YHO2: ML-estimated highest phonon frequency = 2152 cm-1